Estimates for ideal, clean interfaces

Calculations on tetragonal Ba4As2O(101) covered by cubic HoMg(110) with surrogate r2SCAN+rVV10 (remark: this method failed a lab check: work of separation) yield a work of separation (WoS) of 1 J/m2.